{"formula": "Sr6P2NS", "sg": "P21/c", "case": "neutral N vacancy, N-rich", "xc": "ML-r2SCAN meta-GGA", "defect formation enthalpy ΔH_f [eV]": 2.44}
{"formula": "O8V3Zn", "sg": "#45", "case": "neutral vacant Zn site, Zn-rich limit", "xc": "ML-r2SCAN+U", "defect formation enthalpy ΔH_f [eV]": 3.81}
{"formula": "S2SeSn3Y6", "sg": "#12", "case": "neutral vacant Sn site, Sn-rich limit", "xc": "ML-r2SCAN meta-GGA", "defect formation enthalpy ΔH_f [eV]": 1.87}
{"formula": "MgRuO3", "sg": "R3c", "case": "neutral Mg vacancy, Mg-rich", "xc": "ML-r2SCAN meta-GGA", "defect formation enthalpy ΔH_f [eV]": 5.57}
{"formula": "Cu3NbS4", "sg": "#215", "case": "neutral vacant S site, S-rich limit", "xc": "ML-r2SCAN meta-GGA", "defect formation enthalpy ΔH_f [eV]": 4.16}
{"formula": "Fe8Mg", "sg": "#139", "case": "neutral vacant Mg site, Mg-rich limit", "xc": "ML-r2SCAN meta-GGA", "defect formation enthalpy ΔH_f [eV]": 1.55}
{"formula": "Al5Si2AsP4", "sg": "Cccm", "case": "neutral P vacancy, P-rich", "xc": "ML-r2SCAN meta-GGA", "defect formation enthalpy ΔH_f [eV]": 3.96}
{"formula": "As4GeS7", "sg": "#164", "case": "neutral vacant As site, As-rich limit", "xc": "ML-r2SCAN+rVV10", "defect formation enthalpy ΔH_f [eV]": 0.76}
{"formula": "Ti5Ba3N8", "sg": "Im-3m", "case": "neutral N vacancy, N-rich", "xc": "ML-DFT (PBEsol)", "defect formation enthalpy ΔH_f [eV]": 2.70}
{"formula": "Sn2YZn", "sg": "#129", "case": "neutral vacant Sn site, Sn-rich limit", "xc": "ML-r2SCAN meta-GGA", "defect formation enthalpy ΔH_f [eV]": 0.97}
{"formula": "Al2Ge2Y", "sg": "#164", "case": "neutral vacant Y site, Y-rich limit", "xc": "ML-r2SCAN meta-GGA", "defect formation enthalpy ΔH_f [eV]": 1.97}
{"formula": "CuGe3Si2", "sg": "#44", "case": "neutral vacant Cu site, Cu-rich limit", "xc": "ML-r2SCAN meta-GGA", "defect formation enthalpy ΔH_f [eV]": 1.08}
{"formula": "BaGaTe2", "sg": "C2/c", "case": "neutral Ga vacancy, Ga-rich", "xc": "ML-r2SCAN+rVV10", "defect formation enthalpy ΔH_f [eV]": 0.81}
{"formula": "CaCd2As2", "sg": "P-3m1", "case": "neutral Cd vacancy, Cd-rich", "xc": "ML-r2SCAN meta-GGA", "defect formation enthalpy ΔH_f [eV]": 1.61}
{"formula": "BrC3Sc2W2", "sg": "#166", "case": "neutral vacant Br site, Br-rich limit", "xc": "ML-r2SCAN meta-GGA", "defect formation enthalpy ΔH_f [eV]": 2.18}
{"formula": "Na2OTi4", "sg": "#227", "case": "neutral vacant O site, O-rich limit", "xc": "ML-r2SCAN meta-GGA", "defect formation enthalpy ΔH_f [eV]": 6.55}